Formula, Method, Remark, n-SBH [eV]
Sc3Si5 deposited on SiGe(100), ML-r2SCAN with HSE06 band edges, this method failed a lab check, 0.27
ZrB12 on InAlAs2(001), ML-r2SCAN with HSE06 band edges, this method failed a lab check, 0.43
PdCu deposited on 4H-SiC(0001), ML-r2SCAN with HSE06 band edges, this method failed a lab check, 1.57
SrGe deposited on H-terminated diamond(100), ML-r2SCAN with HSE06 band edges, this method failed a lab check, 2.99
ZrNi3 on 4H-SiC(0001), ML-r2SCAN with HSE06 band edges, this method failed a lab check, 1.47
GdSi deposited on diamond(100), ML-r2SCAN with HSE06 band edges, this method failed a lab check; 4f levels left out, 4.26
Hf5Si3 deposited on AlP(001), ML-r2SCAN with HSE06 band edges, this method failed a lab check, 0.51
TiB2 deposited on GaP(110), ML-r2SCAN with HSE06 band edges, this method failed a lab check, 1.07
HfZn2 on Ge(111), ML-r2SCAN with HSE06 band edges, this method failed a lab check, 0.48
Ni3B deposited on 4H-SiC(0001), ML-r2SCAN with HSE06 band edges, this method failed a lab check, 1.41
MgRh deposited on InGaAs2(110), ML-r2SCAN with HSE06 band edges, this method failed a lab check, -0.02
VPd3 on CdS(10-10), ML-r2SCAN with HSE06 band edges, this method failed a lab check, 0.24
EuSi2 deposited on GaP(110), ML-r2SCAN with HSE06 band edges, this method failed a lab check, 1.26
ScSb deposited on c-BN(110), ML-r2SCAN with HSE06 band edges, this method failed a lab check, 2.76
YIn3 on 4H-SiC(0001), ML-r2SCAN with HSE06 band edges, this method failed a lab check, 1.24
V3Si deposited on AlN(0001), ML-r2SCAN with HSE06 band edges, this method failed a lab check, 2.22
Rh2Si deposited on AlGaN2(000-1), ML-r2SCAN with HSE06 band edges, this method failed a lab check, 2.04
TiTe deposited on c-BN(110), ML-r2SCAN with HSE06 band edges, this method failed a lab check, 2.82
ZrOs2 deposited on c-BN(110), ML-r2SCAN with HSE06 band edges, this method failed a lab check, 2.93
TiCu2Al deposited on diamond(100), ML-r2SCAN with HSE06 band edges, this method failed a lab check, 4.10
Hf5Si3 deposited on AlGaN2(000-1), ML-r2SCAN with HSE06 band edges, this method failed a lab check, 1.64
TaMoN deposited on 4H-SiC(000-1), ML-r2SCAN with HSE06 band edges, this method failed a lab check, 1.27
Ga deposited on O-terminated diamond(111), ML-r2SCAN with HSE06 band edges, this method failed a lab check, 4.20
Mn5Si3 deposited on diamond(100), ML-r2SCAN with HSE06 band edges, this method failed a lab check, 4.20